Predictions of a model fitted to DFT for materials that may not exist (not calculations).

With ML-r²SCAN+rVV10, we obtain for As7In8Pt14 in P1 a K_0 of 137 GPa.
With ML-r²SCAN+rVV10, we obtain for Bi4CdS7 in P-3m1 a hole effective mass of 0.90 m0.